Machine-learning estimates, not calculations

surrogate HSE06 gives Al on Zr's site next to interstitial Co in monoclinic ZrO2 (remark: shallow levels aren't counted) a 0/-1 level relative to the VBM of 4.14 eV.
ML-HSE06 predicts that the first-neighbour pair formed by an extra F atom between lattice sites and the Re_Hf substitutional defect in monoclinic HfO2 (P21/c) (remark: shallow levels aren't counted) has an energy of the +2/+1 transition above the valence band top of 2.08 eV.